Estimates for ideal, clean interfaces

Crystal, Theory, Remark, Result
I41/amd Sn(100) on F-43m ZnTe(110), ML-predicted r2SCAN+rVV10, this method failed a lab check: work of separation, work per unit area to separate the interface into two free surfaces 0.43 J/m2
tetragonal Bi₂O₂Se(112)/wurtz-stannite Cu₂CdSiSe₄(010) junction, ML-predicted r2SCAN+rVV10, -, work per unit area to separate the interface into two free surfaces 0.47 J/m2
trigonal Sc₂C(01-11)/cubic V₃Si(100) junction, ML-predicted r2SCAN+rVV10, -, work per unit area to separate the interface into two free surfaces 3.13 J/m2
MAX-phase Ti₂AlN(0001)/rhombohedral Sb(0001) junction, ML-predicted r2SCAN+rVV10, -, work per unit area to separate the interface into two free surfaces 2.13 J/m2
orthorhombic NbB(111)/cubic CuI(110) junction, ML-predicted r2SCAN+rVV10, this method failed a lab check: work of separation, work per unit area to separate the interface into two free surfaces 1.54 J/m2
chalcopyrite ZnSnSb₂(110)/tetragonal CdZnTe₂(100) [zincblende (110)] junction, ML-predicted r2SCAN+rVV10, -, work per unit area to separate the interface into two free surfaces 0.99 J/m2
L10 NbIr(101)/orthorhombic V₆Si₅(010) junction, ML-predicted r2SCAN+rVV10, -, work per unit area to separate the interface into two free surfaces 4.58 J/m2
β′-NbRu(111)/tetragonal ZnF₂(110) junction, ML-predicted r2SCAN+rVV10, this method failed a lab check: work of separation, work per unit area to separate the interface into two free surfaces 1.59 J/m2
P4/nmm ZrSiS(001) on Cmcm Fe3Al2Si4(001), ML-predicted r2SCAN+rVV10, -, work per unit area to separate the interface into two free surfaces 1.61 J/m2
Al₃Sc(111)/Al₂O₃(100) (β-gallia type) stack, ML-predicted r2SCAN+rVV10, this method failed a lab check: a work of adhesion's change between two substrates, reversible work per unit area to separate the interface into two free surfaces 0.45 J/m2
In(101)/molybdite-structured MoO₃(100) stack, ML-predicted r2SCAN+rVV10, this method failed a lab check: a work of adhesion's change between two substrates, reversible work per unit area to separate the interface into two free surfaces 0.78 J/m2
hexagonal Zn(10-10)/NaCl-type NdTe(100) junction, ML-predicted r2SCAN+rVV10, -, work per unit area to separate the interface into two free surfaces 1.17 J/m2
P63mc BeO(11-20) on F-43m GaN(100), ML-predicted r2SCAN+rVV10, -, work per unit area to separate the interface into two free surfaces 2.89 J/m2
Sn(100) on MgB-ended MgB2(10−14) (aluminium diboride structure), ML-predicted r2SCAN+rVV10, "this method has passed no lab check, and failed one on pairs that react", reversible work per unit area to separate the interface into two free surfaces 1.52 J/m2
P-3m1 BaMg2As2(0001) on R-3m KLuS2(10-14), ML-predicted r2SCAN+rVV10, -, work per unit area to separate the interface into two free surfaces 0.8 J/m2
Pt(111)/C49-structured ZrSi₂(001) stack, ML-predicted r2SCAN+rVV10, "this method has passed no lab check, and failed one on pairs that react", reversible work per unit area to separate the interface into two free surfaces 4.59 J/m2
marcasite-type NiSb₂(010)/NaCl-type TbTe(100) junction, ML-predicted r2SCAN+rVV10, -, work per unit area to separate the interface into two free surfaces 1.05 J/m2
Sn(100)/Mg-terminated aluminium diboride-structured MgB₂(0001) stack, ML-predicted r2SCAN+rVV10, "this method has passed no lab check, and failed one on pairs that react", reversible work per unit area to separate the interface into two free surfaces 1.61 J/m2
cubic ScPd₃(110)/L12 NbRh₃(110) junction, ML-predicted r2SCAN+rVV10, -, work per unit area to separate the interface into two free surfaces 5.36 J/m2
hexagonal HfB₂(10-11)/hexagonal LaGa₂(10-12) junction, ML-predicted r2SCAN+rVV10, -, work per unit area to separate the interface into two free surfaces 2.27 J/m2
P6422 TaSi2(10-10) on Fm-3m Li2S(110), ML-predicted r2SCAN+rVV10, this method failed a lab check: work of separation, work per unit area to separate the interface into two free surfaces 1.11 J/m2
cubic LaSb(100)/orthorhombic HfSi(210) junction, ML-predicted r2SCAN+rVV10, -, work per unit area to separate the interface into two free surfaces 1.41 J/m2
orthorhombic Cu₂GeTe₃(010)/cubic Fe(100) junction, ML-predicted r2SCAN+rVV10, -, work per unit area to separate the interface into two free surfaces 1.92 J/m2
Cu₃Au(111)/Mg-terminated cubic perovskite-structured KMgF₃(001) stack, ML-predicted r2SCAN+rVV10, this method failed a lab check: a work of adhesion's change between two substrates, reversible work per unit area to separate the interface into two free surfaces 0.51 J/m2